Estimated by a model fitted to DFT

Calculations on the +2 state of Ru in interstitial configuration in zinc-blende BAs with ML-r2SCAN yield a rate-limiting migration barrier of 2.59 eV.
Calculations on the interstitial Co atom in charge state 0 in α-Al2O3 with ML-predicted HSE06 yield a hopping barrier for long-range diffusion of 1.72 eV.
With ML-predicted HSE06, we obtain for diffusing N interstitials, q = +2 in SiC (3C) an energy barrier for diffusion (excluding formation) of 2.57 eV.
Calculations on Cu_Ru + V_Ru complex in Ru (hcp) with surrogate r2SCAN yield a long-range migration barrier of 2.08 eV.
Calculations on diffusing As interstitials [+3] in TiO2 [I41/amd] (anatase) with ML-r2SCAN yield a migration barrier of 1.38 eV.
Calculations on Ga migration by the interstitial mechanism in ZnTe [F-43m] (zinc-blende, charge +1) with estimated HSE06 yield a hopping barrier for long-range diffusion of 1.01 eV.
With ML-predicted r2SCAN, we obtain for interstitial Ta atoms, q = +2 in SnO2 [P42/mnm] (rutile) a kinetic barrier to long-range diffusion of 1.41 eV.
Calculations on In migration by the interstitial mechanism in HfO2 [P21/c] (monoclinic, charge +3) with ML-predicted r2SCAN yield an activation energy for migration of 2.35 eV.
With ML-predicted r2SCAN, we obtain for N interstitial in charge state -3 in Y3Al5O12 [Ia-3d] (garnet) a migration energy of 1.38 eV.
Calculations on B_Zr with a neighbouring V_Zr [-5] in ZrO2 (tetragonal) with estimated HSE06 yield a migration barrier of 2.33 eV.
With estimated r2SCAN, we obtain for P migration by the vacancy mechanism in MgO [Fm-3m] (rock-salt, on O's site, paired with a vacancy of O, charge +3) an activation energy for migration of 2.54 eV.
Calculations on the -1 state of Ta_Ca bound to a nearest-neighbour Ca vacancy in CaF2 [Fm-3m] (fluorite-type) with surrogate r2SCAN yield a diffusion barrier of 2.64 eV.
With ML-r2SCAN, we obtain for the 0 state of interstitially diffusing He in Ga2O3 (β-phase) a migration enthalpy of 0.55 eV.
With surrogate HSE06, we obtain for Si-site F with an adjacent Si vacancy [0] in Si [Fd-3m] (diamond-cubic) a migration barrier of 2.36 eV.
Calculations on Sr substituting Ag and migrating via a Ag vacancy in Ag (fcc) with ML-estimated r2SCAN yield a hopping barrier for long-range diffusion of 1.05 eV.
Calculations on Sr on the Ni site paired with a Ni vacancy in NiSi (orthorhombic) with surrogate r2SCAN yield an activation energy for migration of 2.62 eV.
With ML-estimated r2SCAN, we obtain for the W interstitial, q = +2 in InGaZnO4 (ordered crystalline) an activation energy for migration of 1.22 eV.
Calculations on As in interstitial configuration, q = +3 in α-quartz SiO2 with ML-estimated r2SCAN yield a migration barrier of 0.6 eV.
Calculations on the +3 state of interstitial Mn in litharge-type SnO with ML-estimated HSE06 yield a diffusion barrier of 0.72 eV.
With estimated HSE06, we obtain for Mn_In + V_In complex in the -4 charge state in InP [F-43m] (zinc-blende) a migration energy of 1.78 eV.
Calculations on vacancy-mediated Zn diffusion in CoSi2 [Fm-3m] (fluorite-type, on Si's site, paired with a vacancy of Si) with ML-r2SCAN yield a hopping barrier for long-range diffusion of 1.92 eV.
With surrogate r2SCAN, we obtain for Nb(i)^+2 in In2O3 [Ia-3] (bixbyite) a kinetic barrier to long-range diffusion of 1.87 eV.
Calculations on substitutional Sn on the Au sublattice diffusing with a Au vacancy in fcc Au with ML-estimated r2SCAN yield a kinetic barrier to long-range diffusion of 0.85 eV.
With ML-predicted r2SCAN, we obtain for the Mn interstitial carrying total charge +1 in zinc-blende CdTe an activation energy for migration of 0.48 eV.
Calculations on As interstitial carrying total charge +3 in zinc-blende ZnSe with ML-predicted r2SCAN yield an activation energy for migration of 0.99 eV.
With ML-predicted r2SCAN, we obtain for migration of interstitial Co in YF3 [Pnma] (orthorhombic, charge +2) a migration energy of 1.68 eV.
Calculations on interstitial copper diffusion in BN [P63/mmc] (hexagonal, charge -1) with estimated r2SCAN yield a diffusion barrier of 0.14 eV.
With ML-predicted HSE06, we obtain for Bi migration by the interstitial mechanism in La2O3 [P-3m1] (hexagonal, charge +1) a migration barrier of 0.78 eV.
With ML-estimated HSE06, we obtain for P-site N with an adjacent P vacancy with charge -3 in zinc-blende GaP a migration energy of 2.81 eV.
With surrogate r2SCAN, we obtain for Ru on the Zr site paired with a Zr vacancy in ZrN (rock-salt) an energy barrier for diffusion (excluding formation) of 3.77 eV.
Calculations on In hopping via vacancies in TaC [Fm-3m] (rock-salt, on C's site, paired with a vacancy of C) with ML-r2SCAN yield a migration barrier of 4.66 eV.
With ML-predicted HSE06, we obtain for Mn atom at an interstitial site carrying total charge +1 in orthorhombic Si2N2O a migration enthalpy of 0.36 eV.